We used a machine-learned model to estimate what the named method would give for every value below; these are not calculations or measurements. Some random noise has been added.

As for a complex of one vacancy and two C and two As on adjoining lattice sites in Si, the total binding energy (energy released on assembling the neutral cluster from isolated neutral defects) with estimated HSE06 comes out at about 4.9 eV.
In estimated r2SCAN, the relaxed interfacial work of separation associated with Pd(111) deposited over 1.1e15 O atoms per square centimetre on HfO2(210) (polar orthorhombic hafnia structure) (remark: not checked against measurements) is 0.4 J/m².
The table lists the estimated HSE06 pair binding energy for one Ta atom in an interstitial position and the Pd_i defect on neighbouring sites in bulk 2H-WSe2 (remark: all defects neutral) as about 0.87 eV.
The estimated HSE06 number for the binding energy (energy released when two neutral defects form a neutral pair) of fluorite CaF2 with Ni at a site normally held by Ca sitting right next to one Te atom in place of a host F atom is about 7.2 eV.
The estimated r2SCAN+rVV10 relaxed separation work (lower of the values for leaving the impurity on the film or on the substrate) for the CoAl(110)-on-Ta-ended tungsten carbide-type TaN(10-11) interface carrying an amount of Mg equivalent to 0.38 ML (remark: this method has passed no lab check, and failed one on pairs that react) is 2.11 J/m².
Going by estimated r2SCAN, the interface segregation energy for substitutional Be where Y (hcp) meets Si(110) (remark: an idealized interface) should be -1.9 eV.
We consider Zn at an interstitial site at the interface between Cd and SiGe(110) (remark: an idealized interface), for which the estimated r2SCAN interface segregation energy (referenced to the dopant inside the semiconductor, negative if the best interface site attracts it) is -1.68 eV.
In this work, the work of separation (relaxed, with the impurity staying on whichever surface gives the lower energy) for the Ru(0001)/SrO(001) (rock salt structure) stack with 1.2e15 atoms/cm² of N between the layers (remark: not checked against measurements) at the estimated r2SCAN level is 0.4 J/m2.
